These calculated values have been blurred a little, so none is exact

SiC [P63mc], Mo_i [+1], 4H, unpaired electrons: 1 by approximate r2SCAN -> rate-limiting migration barrier (within the (0 0 1) plane) 3.29 eV
o-HfO2 [Pca21], C on O's site next to Ta on Hf's site by approximate HSE06 (remark: the host may rearrange around C_O–Ta_Hf(+5)) -> (+5/+3) level measured from the valence band maximum 2.32 eV